# Surrogate-model predictions for real and hypothetical materials (not first-principles results)

With ML-r2SCAN, we obtain for KH2GeO4·H2O [Pna2_1] a hole effective mass mh* of 21.9 m_0.

With ML-r2SCAN, we obtain for Y3SbS7 [Cmcm] a hole effective mass mh* of 0.83 m_0.